Machine-learning estimates, not calculations

- Tl(0001)/B-terminated HfB$_{2}$(0001) interface: ML-estimated r2SCAN+rVV10 (remark: this method has passed no lab check, and failed one on pairs that react) W$_{sep}$ 1.9 J m⁻²
- P6/mmm TiB2(0001) on P6/mmm BaAg5(0001): ML-estimated r2SCAN+rVV10 W$_{sep}$ 3.3 J m⁻²
- Fm$\bar{3}$m PbTe(100)/Pn$\bar{3}$m Ag$_{2}$O(100) junction: ML-estimated r2SCAN+rVV10 W$_{sep}$ 1.5 J m⁻²
- Bi(0001)/TaB(111) interface: ML-estimated r2SCAN+rVV10 (remark: this method has passed no lab check, and failed one on pairs that react) W$_{sep}$ 1.2 J m⁻²
- P4/mmm TiAlN$_{2}$(001) [rock salt (100)]/Cmmm Nb$_{5}$B$_{6}$(010) junction: ML-estimated r2SCAN+rVV10 W$_{sep}$ 3.1 J m⁻²
- Pt(111)/Al-terminated Ti$_{3}$AlC$_{2}$(0001) interface: ML-estimated r2SCAN+rVV10 (remark: this method has passed no lab check, and failed one on pairs that react) W$_{sep}$ 4.9 J m⁻²
- Fm$\bar{3}$m NbC(100)/Pm$\bar{3}$m ScRh$_{3}$(100) junction: ML-estimated r2SCAN+rVV10 W$_{sep}$ 3.4 J m⁻²
- hexagonal BaNiO₃ (112̄0) covered by body-centered tetragonal In (001): ML-estimated r2SCAN+rVV10 (remark: this method failed a lab check: work of separation) W$_{sep}$ 1.4 J m⁻²
- Fm-3m Ag(100) on Pnma PbBr2(001): ML-estimated r2SCAN+rVV10 (remark: this method failed a lab check: work of separation) W$_{sep}$ 0.6 J m⁻²
- I4/mmm BaO$_{2}$(001)/I$\bar{4}$2m Cu$_{2}$WS$_{4}$(001) junction: ML-estimated r2SCAN+rVV10 W$_{sep}$ 0.4 J m⁻²
- Pbam Ru$_{5}$Si$_{3}$(100)/I4/m Ti$_{4}$O$_{5}$(100) junction: ML-estimated r2SCAN+rVV10 W$_{sep}$ 3.6 J m⁻²
- Pm$\bar{3}$n Nb$_{3}$Sn(100)/Cmcm InPO$_{4}$(112) junction: ML-estimated r2SCAN+rVV10 (remark: this method failed a lab check: work of separation) W$_{sep}$ 2.1 J m⁻²
- Fd$\bar{3}$m YNi$_{2}$(100)/P$\bar{4}$2$_{1}$m BaSe$_{3}$(001) junction: ML-estimated r2SCAN+rVV10 (remark: this method failed a lab check: work of separation) W$_{sep}$ 3.7 J m⁻²
- Pm$\bar{3}$m SrTl(111)/Fd$\bar{3}$m ZnAl$_{2}$O$_{4}$(111) junction: ML-estimated r2SCAN+rVV10 (remark: this method failed a lab check: work of separation) W$_{sep}$ 2.7 J m⁻²
- P6$_{3}$/mmc Tl(0001)/Fm$\bar{3}$m Ag(100) junction: ML-estimated r2SCAN+rVV10 W$_{sep}$ 1.5 J m⁻²
- I4/mcm CuAl2(101) on Pm-3m TaIr3(100): ML-estimated r2SCAN+rVV10 W$_{sep}$ 5 J m⁻²
- Pm$\bar{3}$m ScRh$_{3}$(110)/Cmcm YGe$_{3}$(021) junction: ML-estimated r2SCAN+rVV10 W$_{sep}$ 4 J m⁻²
- Fm$\bar{3}$m SrF$_{2}$(111)/Fm$\bar{3}$m Cs$_{2}$GeF$_{6}$(111) junction: ML-estimated r2SCAN+rVV10 W$_{sep}$ 0.2 J m⁻²
- Fm-3m Au(100) on P42/mbc PdSe(001): ML-estimated r2SCAN+rVV10 (remark: this method failed a lab check: work of separation) W$_{sep}$ 1.7 J m⁻²
- R$\bar{3}$m BaGeF$_{6}$(11$\bar{2}$0)/I$\bar{4}$2m Zr$_{3}$GeO$_{8}$(101) junction: ML-estimated r2SCAN+rVV10 W$_{sep}$ 0.9 J m⁻²
- Sb(0001) on ZrO2(100) (polar orthorhombic hafnia structure): ML-estimated r2SCAN+rVV10 (remark: this method failed a lab check: a work of adhesion's change between two substrates) W$_{sep}$ 0.4 J m⁻²
- Fm-3m Ir(100) on Pm-3m NbRh3(110): ML-estimated r2SCAN+rVV10 W$_{sep}$ 5.9 J m⁻²
- P-6m2 GaSe(0001) on P42/mbc SeO2(100): ML-estimated r2SCAN+rVV10 W$_{sep}$ 0.2 J m⁻²
- Pnma ThSe$_{2}$(101)/Pnma GeSe(100) junction: ML-estimated r2SCAN+rVV10 W$_{sep}$ 0.3 J m⁻²